A fitted model's guesses for real and hypothetical materials (not calculations):

Ba$_{2}$MnGe$_{4}$ [Amm2] was studied in ML-r²SCAN, where its hydrostatic bulk modulus equals 45 GPa.
Sr$_{2}$Al$_{2}$Ge$_{2}$P [C2/m] was studied in ML-r²SCAN, where its hydrostatic bulk modulus equals 49 GPa.
Within ML-r²SCAN, ZrTaAl6Ru2Au2 [P4/mmm] is found to have a hydrostatic bulk modulus of 161 GPa.
DyMgV2Pd4 [Cmcm] was studied in ML-r²SCAN, where its hydrostatic bulk modulus equals 118 GPa.